# Properties predicted by machine learning for materials that may not exist (not first-principles results)

Ra2Ni4InAs3 [P-4m2, No. 115] by ML-r2SCAN meta-GGA => largest principal plasma frequency 4.08 eV
Sc2IrPt3Ge4 [P-4m2, No. 115] by ML-r2SCAN meta-GGA => largest principal plasma frequency 4.31 eV
Mn2FeSb2 [C2/m, No. 12] by ML-r2SCAN meta-GGA => largest principal plasma frequency 3.40 eV
Sc2Cu2Mo2Au3 [Fmmm] by ML-r2SCAN meta-GGA => largest principal plasma frequency 4.56 eV